{"formula": "Ge4 O12 Sr2 Zr1", "sg": "P4/nbm", "case": "Ge vacancy (V_Ge), defect formation energy minimized over growth conditions", "xc": "ML-r2SCAN with HSE06 band edges", "remark": "further charges may be stable", "formation energy (E_F = E_g/2) [eV]": 5.07}
{"formula": "BeSiO3", "sg": "P21/c", "case": "interstitial Ag", "xc": "an ML model of the study of a defect (r2SCAN, against HSE06's band edges)", "remark": "further charges may be stable", "E_f(defect) at E_F = (E_V + E_C)/2 for the most favorable chemical potentials [eV]": 2.99}
{"formula": "lithium silver tantalum oxide (Li18AgTa17O36)", "sg": "Amm2", "case": "antisite Ta on the Li sublattice (Ta_Li), defect formation energy minimized over growth conditions", "xc": "ML-r2SCAN with HSE06 band edges", "remark": "further charges may be stable", "formation energy (E_F = E_g/2) [eV]": 3.56}
{"formula": "MgZn3O4", "sg": "Cm", "case": "interstitial Be", "xc": "an ML model of the study of a defect (r2SCAN, against HSE06's band edges)", "remark": "further charges may be stable", "E_f(defect) at E_F = (E_V + E_C)/2 for the most favorable chemical potentials [eV]": 0.65}
{"formula": "cadmium zinc selenide (CdZn3Se4)", "sg": "P-43m", "case": "O interstitial defect (O_i)", "xc": "an ML model of the study of a defect (r2SCAN, against HSE06's band edges)", "remark": "further charges may be stable", "E_f(defect) at E_F = (E_V + E_C)/2 for the most favorable chemical potentials [eV]": 1.82}
{"formula": "Cs1 Cu1 Si1 Te3", "sg": "C222_1", "case": "Cu vacancy (V_Cu), defect formation energy minimized over growth conditions", "xc": "ML-r2SCAN+rVV10 with HSE06 band edges", "remark": "further charges may be stable", "formation energy (E_F = E_g/2) [eV]": 0.09}
{"formula": "Ga2 Ge2 O8 Zn1", "sg": "P2_1/c", "case": "Ge vacancy (V_Ge), defect formation energy minimized over growth conditions", "xc": "ML-r2SCAN with HSE06 band edges", "remark": "further charges may be stable", "formation energy (E_F = E_g/2) [eV]": 6.51}
{"formula": "LiSiB6", "sg": "Cmce", "case": "Cr on Si's site, in the growth that favours it most", "xc": "ML-r2SCAN with HSE06 band edges", "remark": "further charges may be stable", "formation energy (E_F = E_g/2) [eV]": 1.53}
{"formula": "Be4 Po1 Te3", "sg": "P-43m", "case": "Pd interstitial defect (Pd_i)", "xc": "an ML model of the study of a defect (r2SCAN, against HSE06's band edges)", "remark": "further charges may be stable", "E_f(defect) at E_F = (E_V + E_C)/2 for the most favorable chemical potentials [eV]": 2.19}
{"formula": "xenotime-type HoAsO4", "case": "substitutional Si on the As site (Si_As), defect formation energy minimized over growth conditions", "xc": "ML-r2SCAN with HSE06 band edges", "remark": "further charges may be stable", "formation energy (E_F = E_g/2) [eV]": 0.07}
{"formula": "As3 In2 N1 Na2", "sg": "P1", "case": "antisite N on the In sublattice (N_In), defect formation energy minimized over growth conditions", "xc": "ML-r2SCAN with HSE06 band edges", "remark": "further charges may be stable", "formation energy (E_F = E_g/2) [eV]": 3.06}
{"formula": "Ag1 In1 S1 Se1", "sg": "Cc", "case": "antisite In on the Ag sublattice (In_Ag), defect formation energy minimized over growth conditions", "xc": "ML-r2SCAN with HSE06 band edges", "remark": "further charges may be stable", "formation energy (E_F = E_g/2) [eV]": 0.50}
{"formula": "copper niobium sulfide (CuNbS3)", "sg": "Pnma", "case": "Nb vacancy (V_Nb), defect formation energy minimized over growth conditions", "xc": "ML-r2SCAN with HSE06 band edges", "remark": "further charges may be stable", "formation energy (E_F = E_g/2) [eV]": 2.11}
{"formula": "Ge1 O4 Ti1", "sg": "Cmmm", "case": "substitutional Au on the Ti site (Au_Ti)", "xc": "an ML model of the study of a defect (r2SCAN, against HSE06's band edges)", "remark": "further charges may be stable", "E_f(defect) at E_F = (E_V + E_C)/2 for the most favorable chemical potentials [eV]": 3.44}
{"formula": "Mg6SeS5", "sg": "C2/m", "case": "Li on Mg's site, in the growth that favours it most", "xc": "ML-r2SCAN with HSE06 band edges", "remark": "further charges may be stable", "formation energy (E_F = E_g/2) [eV]": -0.35}
{"formula": "Ge1 Ir1 Se1", "sg": "P2_1", "case": "substitutional N on the Se site (N_Se), defect formation energy minimized over growth conditions", "xc": "ML-r2SCAN with HSE06 band edges", "remark": "further charges may be stable", "formation energy (E_F = E_g/2) [eV]": 3.41}